Approximate values from a learned model for materials that may not exist (not first-principles results)

Compound & Space group & Method & Reflectance in the transparent region below the gap \\
\hline
MnInHfF7 & Cmcm & ML-HSE06 & 0.0529 \\